Approximate values from a learned model for possibly hypothetical materials (not calculations):

With ML-r2SCAN+rVV10, we obtain for amorphous Si55Cu45 oxynitride with 65% N (remark: a learned potential made the glass) a Young's modulus E of 138 GPa.